Surrogate-model predictions

When Hf-site Sr next to Hf-site Ba in monoclinic HfO<sub>2</sub> is calculated with ML-estimated HSE06, the binding energy E<sub>b</sub> for neutral pair from neutral constituents (positive = bound) is 1.71 eV.